These calculated values have been blurred a little, so none is exact.

The approximate r²SCAN (Ansatz, on VASP's structure, k points: 4) functional places the ΔE$_{seg}$ (bulk reference) for the Se-on-Ge defect in atomic layer 3 (site 3, next to 3 Ge and 1 Si atoms) of the Si$_{0.5}$Ge$_{0.5}$/amorphous Ti$_{0.62}$(Si,Ge)0.38 junction, sample 4 at -1.2 eV.
The table lists the approximate HSE06 + spin-orbit coupling VBO (AlAs$_{0.875}$P$_{0.125}$ − Al$_{0.875}$Ga$_{0.125}$As) for AlAs0.875P0.125/Al0.875Ga0.125As on GaAs(001) as about -0.27 eV.
Note on As on N's site next to In on Ga's site in wurtzite GaN (P63mc): complex binding energy (neutral defects, positive if bound) with approximate HSE06 hybrid DFT is about -0.6 eV.
For vacancy-mediated Zn diffusion on the Ga sublattice in β-Ga$_{2}$O$_{3}$ (C2/m, -4 charge state) (remark: The guest and the vacancy have formal charges of one sign, so they may repel, and be kept together only by the definition), we find the approximate HSE06 hybrid DFT highest transition-state energy among solute hops to be 1.09 eV.
The approximate HSE06 hybrid DFT complex binding energy (neutral defects, positive if bound) for a F–S defect pair (F$_\text{i}$–S$_\text{Si}$) in Si is about 1.5 eV.
System: a vacancy–Si defect pair (V$_\text{Al}$–Si$_\text{Al}$) in AlN (remark: v_Al can rearrange into a lower defect); functional: approximate HSE06 hybrid DFT; complex binding energy (neutral defects, positive if bound): 4.88 eV.
For Y$_{3}$Si$_{5}$ on GaP(110) (remark: this method failed a lab check: a barrier's change between two contacts on one III–V crystal; this method failed a lab check: a barrier's change between two nitrides or other such compounds on Si or Ge), we find the approximate r²SCAN with HSE06 band edges Schottky barrier height for electrons to be about 1.12 eV.
Note on an O–Hf defect pair (O$_\text{i}$–Hf$_\text{In}$) in ZnGaInO$_{4}$ (P2/m, ordered mixed crystal): transition level ε(+/-) measured down from the CBM with approximate HSE06 hybrid DFT is 0.17 eV.
Note that the approximate PBE0 complex binding energy (Ge$_\text{Al}^{•}$ + Ge$_\text{Al}^{•}$ ⇌ (Ge$_\text{Al}$-Ge$_\text{Al}$)$^{••}$, positive if bound) for a Ge–Ge defect pair (Ge$_\text{Al}$–Ge$_\text{Al}$) in AlN is about -0.53 eV.
According to approximate r²SCAN+rVV10 with HSE06 band edges, the Schottky barrier height for electrons for the hexagonal Nd(0001)/cubic BaS(100) contact (remark: this method failed a lab check: a barrier's change between two metals on one substrate; 4f levels left out) equals about 0.61 eV.
